Surrogate-model predictions

Crystal & Theory & Remark & Interfacial work of separation [J/m^2] \\
\hline
hexagonal MoC(11$\bar{2}$0) on a cubic Ta$_{3}$Al$_{2}$C(110) substrate & ML-estimated r2SCAN+rVV10 & - & 4.43 \\
cubic ScNi$_{2}$(111) on a trigonal Li$_{2}$CeP$_{2}$(0001) substrate & ML-estimated r2SCAN+rVV10 & this method failed a lab check: work of separation & 1.93 \\